Machine-learning estimates, not calculations

| formula | symmetry | case | functional | result |
|---|---|---|---|---|
| diamond-cubic Ge | - | gold at a substitutional site neighboring tin at a substitutional site | surrogate HSE | association energy for neutral defects (positive if bound) 0.18 eV |
| beta-Si₃N₄ | P6₃/m | boron substituting for silicon neighboring iron substituting for silicon | ML-predicted HSE | association energy for p-type limit, EF = Ev (positive if bound) 0.52 eV |
| c-Si | - | arsenic at a substitutional site neighboring magnesium at a substitutional site | surrogate HSE | association energy for neutral defects (positive if bound) 1.91 eV |
| HfO2 | Pca21 | interstitial Fe next to interstitial H | estimated HSE | association energy for (Feᵢ-Hᵢ)⁺³ from Feᵢ⁺² + Hᵢ⁺¹ (positive if bound) -0.2 eV |
| sapphire (Al₂O₃) | - | magnesium substituting for aluminum neighboring phosphorus substituting for oxygen | ML-estimated HSE | association energy for (Mg_Al-P_O)⁻¹ from Mg_Al⁻¹ + P_O⁰ (positive if bound) -0.04 eV |
| HfZrO4 | Pc | La on Zr's site next to Zn on Zr's site, an ordered alloy | ML-predicted HSE | association energy for Fermi level at the host's own trapped hole's level (positive if bound) 0.8 eV |
| cubic Y₂O₃ | - | yttrium vacancy neighboring an interstitial cobalt atom | ML-predicted HSE | association energy for neutral defects (positive if bound) 6.61 eV |
| cubic BAs | F4̄3m | barium substituting for boron neighboring nitrogen substituting for arsenic | estimated HSE | association energy for neutral defects (positive if bound) 1.91 eV |